{"formula": "CrXeF7", "sg": "#2", "xc": "ML-r²SCAN", "electronic contribution to the dielectric constant from r2SCAN": 2.7}
{"formula": "CoAl(110) on SiO2(101) (α-cristobalite structure)", "xc": "ML-r²SCAN+rVV10 with HSE06 band edges", "Schottky barrier height for electrons [eV]": 3.9}
{"formula": "Ta2Sn3S3O17", "sg": "#55", "case": "neutral Ta monovacancy (VTa), at the Ta-rich extreme", "xc": "ML-r²SCAN", "E_form [eV]": 13.7}
{"formula": "(110) Ba2Ti11O24 surface", "sg": "#1", "xc": "ML-r²SCAN", "IP [eV]": 6.9}
{"formula": "Ca2GeAs2", "sg": "#14", "xc": "ML-r²SCAN+rVV10", "effective mass of electrons [m_e]": 0.5}
{"formula": "GaAl2P3", "sg": "#44", "xc": "ML-r²SCANh", "static dielectric constant ε_0": 10}
{"formula": "amorphous Zn0.61W0.22Al0.17O1.52", "xc": "ML-r²SCAN+rVV10", "remark": "a learned potential made the glass", "energy of formation ΔE_f [eV/atom]": -2.1}
{"formula": "Fe3Bi", "sg": "Cmmm", "case": "(113) surface", "xc": "ML-r²SCAN", "specific surface energy [J m⁻²]": 0.8}
{"formula": "Mn4PbAs2", "sg": "#194", "xc": "ML-r²SCAN", "bulk modulus B [GPa]": 59}
{"formula": "monolayer HfSe2 on TiC(100)", "xc": "ML-r²SCAN+rVV10 with HSE06 band edges", "remark": "this method failed a lab check", "Schottky barrier height for electrons [eV]": 0.2}
{"formula": "amorphous Zr0.94Mg0.06O1.94", "xc": "ML-r²SCAN+rVV10", "remark": "a learned potential made the glass", "elastic modulus [GPa]": 140}
{"formula": "amorphous Ca0.9Mg0.1O1 on monolayer MoTe2", "xc": "ML-r²SCAN with hybrid band edges", "remark": "a learned potential made the glass; this method failed a lab check", "band offset CBM(Ca0.9Mg0.1O1) − CBM(MoTe2) [eV]": 2.6}
{"formula": "interface between Sb(0001) and zinc blende-type BN(110)", "xc": "ML-r²SCAN+rVV10", "remark": "this method failed a lab check", "work of separation W_sep [J m⁻²]": 0.3}
{"formula": "(11-1) Sr2Co2Pt surface", "sg": "#15", "xc": "ML-r²SCAN", "specific surface energy [J m⁻²]": 0.7}
{"formula": "PtOF2", "sg": "#29", "xc": "ML-r²SCAN and HSE06", "static dielectric constant ε_0": 6.5}
{"formula": "In0.1875Al0.8125As0.3125Sb0.6875/GaAs0.5Sb0.5 on InAs(110)", "xc": "ML-HSE06+SOC", "remark": "this method failed a lab check", "band offset VBM(In0.1875Al0.8125As0.3125Sb0.6875) − VBM(GaAs0.5Sb0.5) [eV]": -0.3}
{"formula": "In0.3125Ga0.6875P/Zn0.875Mg0.125Se heterojunction grown on In0.0625Al0.9375As0.5P0.5(001)", "xc": "ML-HSE06+SOC", "remark": "this method failed a lab check", "band offset VBM(In0.3125Ga0.6875P) − VBM(Zn0.875Mg0.125Se) [eV]": 0.5}
{"formula": "V0.6Ti0.4O2.3 gate dielectric on single-layer MoS2", "xc": "ML-r²SCAN with hybrid band edges", "remark": "a learned potential made the glass; this method failed a lab check", "band offset CBM(V0.6Ti0.4O2.3) − CBM(MoS2) [eV]": 0.1}
{"formula": "F4H4ClSbOS", "sg": "#14", "xc": "ML-r²SCAN+rVV10", "effective mass of electrons [m_e]": 1.6}
{"formula": "Li3ScO4·6H2O", "sg": "#146", "xc": "ML-r²SCAN", "remark": "without LO-TO splitting", "maximum zone-center phonon frequency (no LO-TO splitting) [cm-1]": 3576}
{"formula": "amorphous Mg0.28Te0.1Se0.62", "xc": "ML-r²SCAN+rVV10", "remark": "a learned potential made the glass", "gravimetric density [g/cc]": 4.3}
{"formula": "amorphous Zn63Si37 oxide", "xc": "ML-r²SCAN+rVV10", "remark": "a learned potential made the glass", "energy of formation ΔE_f [eV/atom]": -2.2}
{"formula": "K2B2O7", "sg": "C2/c", "xc": "ML-HSE", "estimated bandgap energy [eV]": 6.0}
{"formula": "interface between Bi(0001) and LiTaO3(10−10)", "xc": "ML-r²SCAN+rVV10", "remark": "this method failed a lab check", "work of separation W_sep [J m⁻²]": 0.3}
{"formula": "BiCrBPTe6", "sg": "#160", "xc": "ML-HSE", "estimated bandgap energy [eV]": 0.7}
{"formula": "TlDyS2", "sg": "R-3m", "case": "interstitial Ga", "xc": "an ML model of the study of a defect (r²SCAN+rVV10, against HSE06's band edges)", "remark": "further charges may be stable", "E_form (mid-gap Fermi level, growth conditions favoring the defect) [eV]": 2.1}
{"formula": "GdGa2N3", "sg": "#9", "case": "N monovacancy (VN)", "xc": "ML-DD-RSH-CAM", "remark": "further charges may be stable", "acceptor ionization energy (0/−) [eV]": 2.8}
{"formula": "interface between Cu3Au(111) and AlF3(01−12)", "xc": "ML-r²SCAN+rVV10 with HSE06 band edges", "Schottky barrier height for electrons [eV]": 2.1}
{"formula": "single-layer Bi2Te3/V(110) interface", "xc": "ML-r²SCAN+rVV10 with HSE06 band edges", "remark": "this method failed a lab check", "Schottky barrier height for electrons [eV]": -0.6}
{"formula": "Ba5Cd2In10Sn", "sg": "#164", "xc": "ML-r²SCAN+rVV10", "E_form [eV/atom]": -0.5}
{"formula": "Ba2Fe2GeO7", "sg": "#4", "xc": "ML-HSE", "optical dielectric constant": 3.5}
{"formula": "(011) Ta5Ru6Rh surface", "sg": "#71", "xc": "ML-GGA-PBEsol", "work function φ [eV]": 4.3}